Rough figures, taken from calculations and perturbed at random

The complex formed by substitutional nitrogen on the oxygen site and substitutional strontium on the hafnium site (NO–SrHf) in monoclinic HfO2 was studied in approximate HSE06 hybrid DFT (remark: the host may rearrange around N_O–Sr_Hf(+4); N_O–Sr_Hf(+4) may not be converged; the host may rearrange around Sr_Hf(0)), where its E_bind (energy cost of separating the pair) for N(O)^{+4} + Sr(Hf)^{0} ⇌ (N(O)–Sr(Hf))^{+4} equals 1.54 eV.